- NaVSnO4 in P4122, (001) surface: ML-DFT (r2SCAN) surface energy 0.95 J/m2
- Ga$_{0.1875}$In$_{0.8125}$As/GaAs (substrate: InP(001)): ML-HSE06+SOC (remark: this method failed a lab check) electron barrier from the first layer into the second 0.35 eV
- AgCoSe$_{2}$ in C2/m: ML-hybrid DFT (HSE06) estimated band gap 0.31 eV
- TlCu$_{2}$GaS$_{4}$ (105) surface in I-42m: ML-DFT (r2SCAN) adsorption energy of H by r2SCAN -0.43 eV
- monolayer MoSSe (S side down) on V(110): ML-r²SCAN+rVV10 with HSE06 band edges (remark: this method failed a lab check) electron barrier 0.77 eV
- Cmc21 Bi2SiO5(110) on I-42d CdSnAs2(110): ML-r²SCAN+rVV10 with HSE06 band edges valence offset (film less substrate) -2.40 eV
- BaTi$_{4}$N$_{4}$ in P-42$_{1}$c: ML-DFT (r2SCAN) bulk modulus 151 GPa
- amorphous Mg88Ti12 oxide: ML-DFT (r2SCAN) (remark: a learned potential made the glass) estimated gap with tail states 3.30 eV